Machine-learning estimates, not calculations

- HfZrO4 [Pc], one Sr atom in place of a host Hf atom paired with Al occupying one Zr site at nearest-neighbour distance, an ordered alloy: estimated HSE06 binding energy for all-neutral constituents 1.35 eV
- monoclinic HfO2, Ta occupying one Hf site paired with W at a site normally held by Hf at nearest-neighbour distance: ML-estimated HSE06 (remark: shallow levels aren't counted) -1/-2 level relative to the VBM 5.34 eV
- 4H-SiC, Cl-on-C substitution next to an extra Cu atom between lattice sites: estimated HSE06 (remark: shallow levels aren't counted) +2/+1 charge-state transition energy above the VBM 2.21 eV
- α-Al2O3, complex of Ga at an Al site and a La_Al substitution: ML-HSE06 neutral-state association energy 0.1 eV
- antiferrodistortive SrTiO3, Sc replacing a Ti atom beside a Be_Ti substitution: surrogate HSE06 binding energy (positive if they attract) (Be_Ti(0) + Sc_Ti(-1) + h⁺ → Be_Ti–Sc_Ti(0)) 0.43 eV
- ZnTe [F-43m], interstitially diffusing Ta carrying total charge +2, zinc-blende: estimated r2SCAN migration energy 1.57 eV
- bixbyite Y2O3, Mo_Y-K_i complex: estimated HSE06 (remark: shallow levels aren't counted) +3/+2 level, VBM-referenced 2.29 eV
- bixbyite In2O3, Cu_In-Sr_In pair: surrogate HSE06 binding energy with pair and constituents neutral 0.96 eV
- Cu2O [Pn-3m], Fe on Cu's site next to a vacancy of O: surrogate HSE06 (remark: shallow levels aren't counted) 0/-1 level relative to the VBM 2.01 eV
- GaAs [F-43m], +2 state of the interstitial Te atom, zinc-blende: ML-estimated r2SCAN migration barrier 1.36 eV
- hafnon, HfSiO4, In_Hf substitutional defect and a single Mo atom replacing Si on neighbouring sites: ML-estimated HSE06 fixed-charge binding energy (q = -3) -0.36 eV
- diamond cubic Si, Al_Si-Mn_i pair: estimated HSE06 binding energy (positive if they attract) (Al_Si(-1) + Mn_i(+1) → Al_Si–Mn_i(0)) 0.73 eV